* BaSnO₃/K₀.₅Ag₀.₅NbO₃ heterostructure, strained to LaInO₃ (001): an ML model of a dielectric-dependent hybrid+SOC (remark: this method failed a lab check) hole barrier from BaSnO₃ into K₀.₅Ag₀.₅NbO₃ -0.8 eV
* KNbO₃/Ba₀.₅Ca₀.₅Zr₀.₂₅Hf₀.₇₅O₃ heterostructure, strained to LaScO₃ (001): an ML model of a dielectric-dependent hybrid+SOC (remark: this method failed a lab check) hole barrier from KNbO₃ into Ba₀.₅Ca₀.₅Zr₀.₂₅Hf₀.₇₅O₃ 0.6 eV
* La₀.₅Bi₀.₅InO₃/PbSnO₃ heterostructure, strained to Sr₀.₅Pb₀.₅Hf₀.₅Sn₀.₅O₃ (001): an ML model of a dielectric-dependent hybrid+SOC (remark: this method failed a lab check) hole barrier from La₀.₅Bi₀.₅InO₃ into PbSnO₃ 0.1 eV
* CaSn₀.₅Ti₀.₅O₃/BiGaO₃ heterostructure, strained to CaZr₀.₅Ge₀.₅O₃ (001): an ML model of a dielectric-dependent hybrid+SOC (remark: this method failed a lab check) hole barrier from CaSn₀.₅Ti₀.₅O₃ into BiGaO₃ -1.5 eV